Calculated results with some random noise added

Q: What does approximate r2SCAN give for Si atom at an interstitial site carrying total charge +4 in ZrO2 (monoclinic)?
A: The migration barrier (within the (1 0 0) plane) is 2.62 eV.

Q: What does approximate r2SCAN give for migration of interstitial zirconium in InGaAs2 in P-4m2 (ordered zinc-blende, charge +2)?
A: The rate-limiting migration barrier (within the (0 0 1) plane) is 1.22 eV.

Task: estimate the approximate r2SCAN result for Si_i carrying total charge +4 in CaF2 in Fm-3m (fluorite-type) (remark: 8 of the search's elastic bands or relaxations gave no result, which could hide a lower path; r2SCAN's barrier changed by -0.53 eV from the smaller supercell to the larger, so it may not be converged in the cell's size; Not every hop of the path was converged in the final supercell; The lowest form's or the saddle's largest moves, in the smaller cell and then in HSE06, add up to over 0.8 Å, so HSE06's value is less sure).
Answer: migration barrier (in all three dimensions) 1.02 eV

Q: What does approximate HSE06 give for Li_Zn + V_Zn complex carrying total charge -3 in ZnS (zinc-blende) (remark: The guest and the vacancy have formal charges of one sign, so they may repel, and be kept together only by the definition)?
A: The migration enthalpy (in all three dimensions) is 0.88 eV.

Task: estimate the approximate HSE06 result for Pt(i) carrying total charge +2 in In2O3 (bixbyite) (remark: r2SCAN's barrier changed by +0.32 eV from the smaller supercell to the larger, so it may not be converged in the cell's size).
Answer: migration barrier (in all three dimensions) 1.78 eV

Q: What does approximate HSE06 give for interstitial tin diffusion in GaSb in F-43m (zinc-blende, charge +2)?
A: The migration enthalpy (in all three dimensions) is 1.68 eV.

Task: estimate the approximate r2SCAN result for interstitially diffusing B in the -1 charge state in YF3 in Pnma (orthorhombic, unpaired electrons: 2) (remark: In HSE06 the form with 0 unpaired electrons is 0.13 eV lower, and its own barrier is 1.29 eV).
Answer: activation energy for migration (within the (1 0 0) plane) 1.14 eV

Q: What does approximate HSE06 give for Al_i [+3] in SrTiO3 in I4/mcm (tetragonal)?
A: The diffusion barrier (in all three dimensions) is 0.03 eV.

Q: What does approximate r2SCAN give for N migration by the interstitial mechanism in Si in Fd-3m (diamond-cubic, charge -1)?
A: The migration barrier (in all three dimensions) is 0.46 eV.

Q: What does approximate r2SCAN give for F on interstitial sites, q = +1 in MgO (rock-salt) (remark: At the highest saddle the closed shell isn't the lowest electronic state)?
A: The migration barrier (in all three dimensions) is 2.35 eV.

Q: What does approximate r2SCAN give for H migration by the interstitial mechanism in HfO2 in P21/c (monoclinic, charge -1) (remark: The r2SCAN search in the smaller supercell gave a path whose top lies 0.5 eV above this path's highest saddle in that same cell)?
A: The migration energy (within the (1 0 0) plane) is 2.18 eV.

Q: What does approximate r2SCAN give for Hf(i) in charge state +2 in LaAlO3 (rhombohedral, unpaired electrons: 2) (remark: In HSE06 the form with 0 unpaired electrons is 0.05 eV lower, and its own barrier is 2.66 eV)?
A: The migration barrier (in all three dimensions) is 1.98 eV.

Task: estimate the approximate HSE06 result for Cu(i)^+2 in Ga2O3 (β-phase, unpaired electrons: 1).
Answer: kinetic barrier to long-range diffusion (along [0 1 0]) 0.02 eV

Task: estimate the approximate HSE06 result for interstitial As in the -1 charge state in GaP (zinc-blende).
Answer: hopping barrier for long-range diffusion (in all three dimensions) 1.01 eV

Q: What does approximate HSE06 give for the +2 state of Ru_i in AlN in P63mc (wurtzite)?
A: The activation energy for migration (within the (0 0 1) plane) is 3.3 eV.

Q: What does approximate r2SCAN give for Te_As with a neighbouring V_As, q = +2 in AlAs (zinc-blende) (remark: The guest and the vacancy have formal charges of one sign, so they may repel, and be kept together only by the definition)?
A: The diffusion barrier (in all three dimensions) is 2.17 eV.

Task: estimate the approximate HSE06 result for the +1 state of the interstitial Ag atom in YOF in R-3m (rhombohedral).
Answer: hopping barrier for long-range diffusion (in all three dimensions) 2.39 eV

Task: estimate the approximate r2SCAN result for interstitial Mo atoms with charge +2 in Si2N2O in Cmc21 (orthorhombic, unpaired electrons: 4).
Answer: long-range migration barrier (along [0 0 1]) 0.83 eV

Task: estimate the approximate HSE06 result for interstitial B diffusion in ZnTe in F-43m (zinc-blende, charge +1).
Answer: migration energy (in all three dimensions) 1.08 eV